LaYNi4Bi2Rh4 (F-43m) | ML-r2SCAN meta-GGA | R(450 nm): 49.5 %
ZnInGaTe3S (P1) | ML-r²SCAN + spin-orbit coupling | bandgap (r2SCAN, SOC included): 1.34 eV